According to ML-r²SCAN+rVV10, Ag(001) on OsB2(210) (ruthenium diboride structure) (remark: this method failed a lab check) has a work of separation W_sep of 2.3 J/m^2. According to ML-RPBE, the (110) surface of Fe13Pd3 in Pm-3m has an adsorption energy of atomic carbon at the GGA-RPBE level of 1.5 eV.